According to ML-r²SCAN+rVV10 with HSE06 band edges, Al on Hf's site in HfSnS3 (Pnma) (in the growth that favours it most) (remark: further charges may be stable) has a formation energy ΔE_f with the Fermi level at the center of the bandgap of 0.52 eV.

According to ML-r²SCAN with HSE06 band edges, Pt on Fe's site in AlGaFe6Se6O6 (P-1) (in the growth that favours it most) (remark: further charges may be stable) has a formation energy ΔE_f with the Fermi level at the center of the bandgap of 1.79 eV.

According to ML-r²SCAN with HSE06 band edges, a Pd_Cu center in CuIn2PS2 (No. 119) (under the most favorable growth conditions for the defect) (remark: further charges may be stable) has a formation energy ΔE_f with the Fermi level at the center of the bandgap of 1.24 eV.

According to an ML model of the study of a defect (r²SCAN, against HSE06's band edges), Al on Si's site in Si (Cmcm) (remark: further charges may be stable) has a ΔH_f of the defect at E_F = E_VBM + E_g/2 in its most favorable growth limit of 0.63 eV.

At the ML-r²SCAN+rVV10 with HSE06 band edges level, a Te_i center in Cd2TeSe (No. 115) (under the most favorable growth conditions for the defect) (remark: further charges may be stable) shows a formation energy ΔE_f with the Fermi level at the center of the bandgap of 1.66 eV.

According to an ML model of the study of a defect (r²SCAN, against HSE06's band edges), F on O's site in ScAsO4 (P2/c) (remark: further charges may be stable) has a ΔH_f of the defect at E_F = E_VBM + E_g/2 in its most favorable growth limit of 0.37 eV.

At the ML-r²SCAN with HSE06 band edges level, Al on Zn's site in ZnWO3F2 (Cmcm) (in the growth that favours it most) (remark: further charges may be stable) shows a formation energy ΔE_f with the Fermi level at the center of the bandgap of -0.87 eV.

At the ML-r²SCAN+rVV10 with HSE06 band edges level, a Fe_Sb center in sodium metathioantimonite (NaSbS2) (No. 1) (under the most favorable growth conditions for the defect) (remark: further charges may be stable) shows a formation energy ΔE_f with the Fermi level at the center of the bandgap of 0.72 eV.

According to ML-r²SCAN+rVV10 with HSE06 band edges, a Sn_As center in GaAsSe3 (No. 12) (under the most favorable growth conditions for the defect) (remark: further charges may be stable) has a formation energy ΔE_f with the Fermi level at the center of the bandgap of 0.50 eV.

According to ML-r²SCAN with HSE06 band edges, an Y_Zn center in SrZn(CO3)F2 (No. 2) (under the most favorable growth conditions for the defect) (remark: further charges may be stable) has a formation energy ΔE_f with the Fermi level at the center of the bandgap of 1.24 eV.

At the ML-r²SCAN with HSE06 band edges level, a Ge_In center in AlIn10As11 (No. 216) (under the most favorable growth conditions for the defect) (remark: further charges may be stable) shows a formation energy ΔE_f with the Fermi level at the center of the bandgap of -0.09 eV.

According to an ML model of the study of a defect (r²SCAN, against HSE06's band edges, with one trapped carrier's self-interaction removed), a Zn_W center in DyCuW2O8 (No. 2) (remark: further charges may be stable) has a ΔH_f of the defect at E_F = E_VBM + E_g/2 in its most favorable growth limit of 1.37 eV.

At the ML model of the study of a defect (r²SCAN, against HSE06's band edges) level, a Te_I center in Sr18LuBi2IO46 (No. 2) (remark: further charges may be stable) shows a ΔH_f of the defect at E_F = E_VBM + E_g/2 in its most favorable growth limit of -0.32 eV.

According to an ML model of the study of a defect (r²SCAN+rVV10, against HSE06's band edges), S on Se's site in AgMg2InSe4 (Cm) (remark: further charges may be stable) has a ΔH_f of the defect at E_F = E_VBM + E_g/2 in its most favorable growth limit of 0.12 eV.

According to an ML model of the study of a defect (r²SCAN+rVV10, against HSE06's band edges), a N_i center in Ag2HgGeTe2Se2 (No. 5) (remark: further charges may be stable) has a ΔH_f of the defect at E_F = E_VBM + E_g/2 in its most favorable growth limit of 3.49 eV.

According to an ML model of the study of a defect (r²SCAN+rVV10, against HSE06's band edges), interstitial H in CdZnSn2As4 (I-4) (remark: further charges may be stable) has a ΔH_f of the defect at E_F = E_VBM + E_g/2 in its most favorable growth limit of 1.29 eV.

At the ML-r²SCAN with HSE06 band edges level, Cr on Mg's site in MgSiO3 (R-3) (in the growth that favours it most) (remark: further charges may be stable) shows a formation energy ΔE_f with the Fermi level at the center of the bandgap of 0.34 eV.

According to ML-r²SCAN with HSE06 band edges, a Co_Ge center in BeGeP2 (No. 122) (under the most favorable growth conditions for the defect) (remark: further charges may be stable) has a formation energy ΔE_f with the Fermi level at the center of the bandgap of 1.98 eV.

At the ML-r²SCAN+rVV10 with HSE06 band edges level, interstitial Ge in Ca2SnGeTe4 (Cm) (in the growth that favours it most) (remark: further charges may be stable) shows a formation energy ΔE_f with the Fermi level at the center of the bandgap of 1.54 eV.

At the ML-r²SCAN+rVV10 with HSE06 band edges level, a N_Te center in Zn3TeSe2 (No. 9) (under the most favorable growth conditions for the defect) (remark: further charges may be stable) shows a formation energy ΔE_f with the Fermi level at the center of the bandgap of 1.67 eV.

At the ML-r²SCAN with HSE06 band edges level, a Sb_S center in Cd4OS3 (No. 31) (under the most favorable growth conditions for the defect) (remark: further charges may be stable) shows a formation energy ΔE_f with the Fermi level at the center of the bandgap of 1.65 eV.

At the ML-r²SCAN+rVV10 with HSE06 band edges level, a N_S center in Rb3Na3Cr4In2S12 (No. 107) (under the most favorable growth conditions for the defect) (remark: further charges may be stable) shows a formation energy ΔE_f with the Fermi level at the center of the bandgap of 2.55 eV.

According to ML-r²SCAN+rVV10 with HSE06 band edges, a N_Te center in Ag2Al2Te3S (No. 5) (under the most favorable growth conditions for the defect) (remark: further charges may be stable) has a formation energy ΔE_f with the Fermi level at the center of the bandgap of 2.51 eV.

According to ML-r²SCAN+rVV10 with HSE06 band edges, a Ca_Cd center in CaCd3Bi2Te7 (No. 164) (under the most favorable growth conditions for the defect) (remark: further charges may be stable) has a formation energy ΔE_f with the Fermi level at the center of the bandgap of 0.28 eV.